Throughout this document, values are a machine-learned model's estimates of what the named functional would produce, not calculations or measurements. Some random noise has been added.

The estimated HSE06 prediction for the pair dissociation energy (energy needed to split the neutral pair into isolated neutral defects) of Cr occupying one Si site directly beside one Ta atom in an interstitial position in SiGe, ordered as zinc blende (the real alloy is random) is about 2.6 eV.
The neutral binding energy (referenced to the two isolated neutral defects, positive if pairing is favoured) that estimated HSE06 assigns to an interstitial Hf atom adjacent to substitutional N on the Si site in Si (Fd-3m) is 2.6 eV.
As for an extra Au atom between lattice sites attached to the vacancy-centred Sn3V cluster in Ge (remark: all defects neutral), the stepwise interstitial binding energy with estimated HSE06 comes out at 3.4 eV.
Evaluating the neutral-interstitial binding energy for one H atom in an interstitial position attached to the dopant-decorated vacancy Be4V in Ge with estimated HSE06 gives 1.9 eV.
For the sequential binding energy (energy with which the preformed neutral cluster holds one further neutral interstitial) of a cluster of four N substituted next to a vacancy in germanium after capturing an interstitial B atom, estimated HSE06 yields 3.7 eV.
The neutral-state binding energy that estimated HSE06 assigns to the nearest-neighbour configuration of one Sc atom in place of a host Si atom and an extra Cr atom between lattice sites in silicon is 1.8 eV.
Based on estimated HSE06, the defect binding energy (pair and separate parts all uncharged, positive means bound) for silicon containing one Ag atom in place of a host Si atom and substitutional Sr as nearest neighbours is estimated at 1.96 eV.
